Learned estimates of DFT results for materials that may not exist:

Q: What does ML-r²SCAN give for CaLaAl3S7 (space group P21)?
A: The mean electron mass is 1.70 electron masses.

Q: What does ML-r²SCAN+U give for Cr and Co on each other's sites in tetragonal Co1 Cr1 Mg14 O16 (space group P4/mmm) (charge: 0)?
A: The energy to exchange two nearby atoms is 0.57 eV.

Q: What does ML-r²SCAN give for the (100) surface of Na2NiS2 (space group Cmc21)?
A: The ionization potential is 3.99 eV.

Task: estimate the ML-HSE06 result for triclinic H1 O3 Rb1 Se1 (space group P1̄).
Answer: predicted band gap 5.76 eV

Task: estimate the ML-r²SCAN+rVV10 result for monoclinic (F₃O)Cl·F₂O (space group P2₁/c).
Answer: predicted band gap 3.23 eV

Q: What does ML-r²SCAN+rVV10 give for amorphous Ir63B37 oxide (remark: a learned potential made the glass)?
A: The density is 6.55 g/cm³.

Q: What does ML-r²SCAN give for a (111) slab of tetragonal H9 In1 Lu2 O9 (space group P4̄m2)?
A: The ionization potential is 6.00 eV.

Task: estimate the ML-r²SCAN result for the (011) surface of Sr6Hf10Ni5Ru8Au3 (space group Amm2).
Answer: surface energy 1.24 J/m²

Task: estimate the ML-r²SCAN result for a (21̄1̄2) slab of trigonal Cr6 O1 (space group P3̄1c).
Answer: surface energy 1.93 J/m²

Task: estimate the ML-GGA-PBEsol result for monoclinic N2 Tm3 Zr1 (space group C2/m).
Answer: bulk modulus 106 GPa

Task: estimate the ML-r²SCAN+rVV10 result for bilayer MnF4 (remark: this method failed a lab check).
Answer: work of separation 0.275 J/m²

Task: estimate the ML model of the study of a defect (r²SCAN+rVV10, against HSE06's band edges) result for the Gaᵢ defect in rhombohedral As4 Ca1 In4 S1 (space group R3m) (remark: further charges may be stable).
Answer: defect's formation energy in mid-gap, under the growth that favours it 1.65 eV

Q: What does ML-r²SCAN+rVV10 with HSE06 band edges give for a film of Ta₂O₅(100) on Sr₃SiO(100)?
A: The valence offset (film less substrate) is -4.63 eV.

Q: What does ML-r²SCAN+rVV10 give for orthorhombic Al1 Ba2 Se5 Tm1 (space group Cmc2₁) (at a temperature of 300 K)?
A: The isotopically pure lattice thermal conductivity is 2.00 W/(m K).

Q: What does ML-r²SCAN give for rhombohedral Hf1 O4 Zn2 (space group R3̄)?
A: The bulk modulus is 126 GPa.

Task: estimate the ML-r²SCAN result for Nb3Bi on amorphous SiO2 (remark: a learned potential made the glass).
Answer: unrelaxed work of separation 0.28 J/m²

Task: estimate the ML-r²SCAN+rVV10 with HSE06 band edges result for the S_Mg defect in orthorhombic ordered Mg₀.₇₅Cd₀.₂₅S (space group Pmn2₁) (growth conditions giving the lowest defect formation energy) (remark: further charges may be stable).
Answer: formation energy with Fermi level in mid gap 2.19 eV

Task: estimate the ML-r²SCAN result for a (101̄0) slab of hexagonal Au2 Ga2 Mg1 (space group P6₃/mmc).
Answer: work function 4.00 eV

Task: estimate the ML-DD-RSH-CAM result for the As_In defect in monoclinic ordered ZnInTe₀.₅Se₀.₅As (space group C2/c) (remark: further charges may be stable).
Answer: transition level above valence band (+1/0) 0.79 eV

Q: What does ML-r²SCAN+rVV10 give for I41/a CaZnF4(112) on Ama2 Sr2SnS4(010) (remark: this method failed a lab check)?
A: The work of separation is 0.88 J/m².

Q: What does ML-r²SCAN give for a (102̄) slab of monoclinic Cl6 Li3 Tb1 (space group P2₁/c) (remark: 4f levels left out)?
A: The ionization potential is 7.92 eV.

Q: What does ML-RPBE give for the (02-21) surface of IrPdBi6 (space group R-3)?
A: The adsorption energy of H by RPBE is 0.06 eV.

Task: estimate the ML-r²SCAN+rVV10 with HSE06 band edges result for V(110) on HfSiO4(100) (zircon structure).
Answer: electron barrier 2.39 eV

Task: estimate the ML-PBEsol with spin–orbit coupling result for tetragonal Al2 Ge1 Pt1 Sr1 (space group I4mm).
Answer: resistivity at 300 K 19.7 μΩ cm